Surrogate-model predictions

estimated HSE06 gives C on O's site next to Y on La's site in hexagonal La2O3 a fixed-charge binding energy (q = +4) of 0.55 eV.
ML-estimated HSE06 gives the Be_Si-Y_Si pair in silicon a defect-pair binding energy for Be_Si(-2) + Y_Si(0) → Be_Si–Y_Si(-2) of 0.77 eV.